Machine-learning estimates, not calculations

Zn on Al's site next to interstitial vanadium (V, which isn't a vacancy) in alpha-Al2O3 in R-3c was studied in estimated DFT-HSE06 (remark: shallow levels aren't counted), where its donor level (+/0) above Ev equals 4.67 eV.
Within ML-HSE06, substitutional B on the Y sublattice paired with interstitial H in cubic Y2O3 in Ia-3 is found to have a binding energy for all-neutral constituents of 1.55 eV.